Approximate values from a learned model for known or invented materials (not simulated directly):

(11-2) Hf₃GeO₈ surface (space group P-1)
functional: ML-r²SCAN
VBM depth below vacuum: 7.21 eV

(131) NaMgAlAs₂ surface (space group P2/m)
functional: ML-r²SCAN
VBM depth below vacuum: 4.38 eV

K3NbS4 (space group P-43m), (331) surface
functional: ML-r²SCAN
VBM depth below vacuum: 4.59 eV

(001) BiTaO₄ surface (space group Imm2)
functional: ML-r²SCAN
VBM depth below vacuum: 6.35 eV

(110) KNdZr₂O₆ surface (space group Fm-3m)
functional: ML-r2SCAN+rVV10
remark: 4f levels left out
VBM depth below vacuum: 5.96 eV

(010) NaCo₂As₃O₁₀ surface (space group P-1)
functional: ML-r2SCAN+U
VBM depth below vacuum: 6.65 eV

Cu2Hg3Cs2S2Cl6 (space group C2/c), (010) surface
functional: ML-r²SCAN
VBM depth below vacuum: 4.92 eV

Li3NaS2 (space group Ibam), (110) surface
functional: ML-r²SCAN
VBM depth below vacuum: 4.59 eV

(20-1) Na₂Mg₂US₆ surface (space group C2/m)
functional: ML-r2SCAN+rVV10
VBM depth below vacuum: 5.72 eV

LaYO₂(O₂) (space group C2/m), (40-3) facet
functional: ML-r²SCAN
VBM depth below vacuum: 5.15 eV

(11-22) HfPH surface (space group P-6m2)
functional: ML-r²SCAN
VBM depth below vacuum: 4.69 eV

(100) FeSbO₄ surface (space group I4₁md)
functional: ML-r2SCAN+rVV10
VBM depth below vacuum: 7.39 eV

(230) CdBe₃Se₄ surface (space group Pmn2₁)
functional: ML-r2SCAN+rVV10
VBM depth below vacuum: 6.19 eV

Li4Ca3Ti2N6 (space group C2/m), (001) surface
functional: ML-r²SCAN
VBM depth below vacuum: 2.98 eV

(01-12) Hg₂SeBr₂ surface (space group R-3m)
functional: ML-r2SCAN+rVV10
VBM depth below vacuum: 6.43 eV

(0001) Ag₂TiF₈ surface (space group P-3m1)
functional: ML-r²SCAN
VBM depth below vacuum: 8.93 eV